At the ML-r2SCAN+rVV10 level, CsCaBr3 [Pm-3m] shows a hole mass of 1.97 m_e.
According to ML-r2SCAN meta-GGA, Tb2O3 [Pnma] has a hole mass of 2.41 m_e.
According to ML-r2SCAN+rVV10, RbInSe2 [I-42d] has a hole mass of 0.80 m_e.
At the ML-r2SCAN+rVV10 level, Pd4Se7SCl8 [C2/m] shows a hole mass of 2.26 m_e.
According to ML-r2SCAN+U, BiAgNiCl6 [P-31c] has a hole mass of 3.15 m_e.
At the ML-r2SCAN+rVV10 level, Cs2NbSeCl5 [I4mm] shows a hole mass of 2.08 m_e.
At the ML-r2SCAN+rVV10 level, Ca3MgHf3ZrO12 [R3] shows a hole mass of 4.5 m_e.
According to ML-r2SCAN+U, Rb4DyY3Mn4W4O24 [P1] has a hole mass of 14.4 m_e.
At the ML-r2SCAN+rVV10 level, Cs2ScGaCl6 [R-3] shows a hole mass of 1.09 m_e.
According to ML-r2SCAN meta-GGA, PdCrZrO6 [P1] has a hole mass of 4.4 m_e.
At the ML-r2SCAN+rVV10 level, S17H18O [P-1] shows a hole mass of 9.0 m_e.
According to ML-r2SCAN+U, BaNiTeO6 [P312] has a hole mass of 5.6 m_e.
According to ML-r2SCAN+rVV10, CrGaAgAsP2S7 [C2] has a hole mass of 1.89 m_e.
At the ML-r2SCAN+rVV10 level, ordered CrSnSbSe0.5S4.5 [Cmc2_1] shows a hole mass of 1.51 m_e.
At the ML-r2SCAN meta-GGA level, Ta2CoIrSn2 [Pm] shows a hole mass of 1.23 m_e.
At the ML-r2SCAN meta-GGA level, FrBe2InF8 [C2/m] shows a hole mass of 13.4 m_e.
At the ML-r2SCAN+U level, CaSb3O(PO4)3 [P21/m] shows a hole mass of 1.88 m_e.
According to ML-r2SCAN meta-GGA, RbSnIO6 [P6_322] has a hole mass of 8.9 m_e.
According to ML-r2SCAN meta-GGA, NaH2Np3Se6 [C2/m] has a hole mass of 5.2 m_e.
According to ML-HSE06 hybrid DFT, TiVFeBiPt2O12 [Pna2_1] has a hole mass of 2.92 m_e.
At the ML-r2SCAN+rVV10 level, C14H24N2 [P21] shows a hole mass of 7.6 m_e.
At the ML-r2SCAN meta-GGA level, MgCrO4 [Pnma] shows a hole mass of 3.4 m_e.
According to ML-r2SCAN meta-GGA, MgCdSb2O7 [C2] has a hole mass of 3.15 m_e.
According to ML-r2SCAN+rVV10, SrSe [Fm-3m] has a hole mass of 0.77 m_e.
According to ML-r2SCAN+rVV10, C12H20Cl2ORuS [P-1] has a hole mass of 22.7 m_e.
According to ML-r2SCAN+rVV10, K3Mo2H5C8O9 [Pc] has a hole mass of 7.1 m_e.
According to ML-r2SCAN meta-GGA, CsFeTiO4 [Cm] has a hole mass of 7.2 m_e.
At the ML-r2SCAN meta-GGA level, AlGe3N5 [Cmmm] shows a hole mass of 1.04 m_e.
At the ML-r2SCAN+rVV10 level, Rb2LiCaBr5 [Cmc21] shows a hole mass of 4.6 m_e.
At the ML-r2SCAN+rVV10 level, MgHg2BeTe4 [I-42m] shows a hole mass of 0.54 m_e.
At the ML-r2SCAN+rVV10 level, Mg12Bi7Sb [R-3] shows a hole mass of 0.40 m_e.
At the ML-r2SCAN meta-GGA level, Cs6CaTc3Ag3HCl25 [P1] shows a hole mass of 5.0 m_e.